* Ga2SiSe [I4132], Si on Ga's site: ML-HSE06 hybrid DFT (remark: further charges may be stable) (+/0) donor level above the valence band 1.57 eV
* GeSi2As3 [C2/m], substitutional W impurity at the As site (W_{As}): ML-HSE06 hybrid DFT (remark: further charges may be stable) (+/0) donor level above the valence band 0.27 eV
* LaWSbO6 [Pna21], substitutional F impurity at the O site (F_{O}): ML-HSE06 hybrid DFT (remark: further charges may be stable) (+/0) donor level above the valence band 3.02 eV
* Cs4Ac6Te9S6 [P1], substitutional Hf impurity at the Ac site (Hf_{Ac}): ML-HSE06 hybrid DFT (remark: further charges may be stable) (+/0) donor level above the valence band 1.26 eV
* Cd3ZnS4 [P-43m], Al on Zn's site: ML-r²SCAN with HSE06 band edges (remark: further charges may be stable) (+/0) donor level above the valence band 2.30 eV
* Sr3Zr5Zn2O15 [Pm-3m], Zr-on-Sr antisite defect (Zr_{Sr}): ML-DD-RSH-CAM (remark: further charges may be stable) (+/0) donor level above the valence band 5.34 eV
* Ti3O3N2 [Cmcm], C on N's site: ML-DD-RSH-CAM (remark: further charges may be stable) (+/0) donor level above the valence band 1.38 eV
* Ca3SbN [P63/mmc], Tm on Ca's site: ML-HSE06 hybrid DFT (remark: further charges may be stable; 4f levels left out) (+/0) donor level above the valence band 1.45 eV
* Sr3SbN [P63/mmc], substitutional Y impurity at the Sr site (Y_{Sr}): ML-r²SCAN+rVV10 with HSE06 band edges (remark: further charges may be stable) (+/0) donor level above the valence band 1.47 eV
* Nd2In4O9 [Pbam], substitutional vanadium impurity at the In site: ML-r²SCAN with HSE06 band edges (remark: further charges may be stable; 4f levels left out) (+/0) donor level above the valence band 2.82 eV
* MgCdS2 [Cm], Co on Mg's site: ML-HSE06 hybrid DFT (remark: further charges may be stable) (+/0) donor level above the valence band 0.21 eV
* boron arsenide [F-43m], H interstitial defect (H_{i}): ML-r²SCAN with HSE06 band edges (remark: further charges may be stable) (+/0) donor level above the valence band 0.72 eV
* InGa2As3 [Cc], substitutional Zr impurity at the In site (Zr_{In}): ML-HSE06 hybrid DFT (remark: further charges may be stable) (+/0) donor level above the valence band 0.89 eV
* barium titanium sulfide [Pnma], Ti-on-Ba antisite defect (Ti_{Ba}): ML-HSE06 hybrid DFT (remark: further charges may be stable) (+/0) donor level above the valence band 1.00 eV
* Cu2CdGeTe2S2 [C2], substitutional Ni impurity at the Cu site (Ni_{Cu}): ML-HSE06 hybrid DFT (remark: further charges may be stable) (+/0) donor level above the valence band 0.43 eV
* Ag2HgGeS4 [Pc], substitutional Y impurity at the Hg site (Y_{Hg}): ML-r²SCAN with HSE06 band edges (remark: further charges may be stable) (+/0) donor level above the valence band 1.54 eV